compound  space group  functional  result
KRh₃O₆  C2/m  ML-r²SCAN+U  hole mass 3.7 m_e
ZnYbF₆  P1̄  ML-r²SCAN  hole mass 5.0 m_e
CrHIBr  P6₃mc  ML-r²SCAN+rVV10  hole mass 1.62 m_e
Tl₂Ag(CO₃)₂  C2/m  ML-r²SCAN  hole mass 0.84 m_e
MgMoF6  R-3  ML-r²SCAN+U  hole mass 16.3 m_e
TaAs₃O₈F₄  R3̄m  ML-r²SCAN  hole mass 3.9 m_e
ZnCdCu₂Ni₂Ge₂S₈  P2  ML-HSE06 with spin-orbit coupling where it matters, averaged at 300 K, over all directions  mean hole mass in HSE06 1.38 mₑ
Na₂LuNpBr₆  R3  ML-r²SCAN+rVV10  hole mass 21.6 m_e
RaGd₂PtO₅  C2/m  ML-r²SCAN  hole mass 2.61 m_e
CsKGaSb  P3̄m1  ML-r²SCAN+rVV10  hole mass 1.08 m_e
Ga₃BO₆  Pnma  ML-r²SCAN+rVV10  hole mass 4.8 m_e
ErCrO₃  Pm3̄m  ML-r²SCAN+U  hole mass 2.60 m_e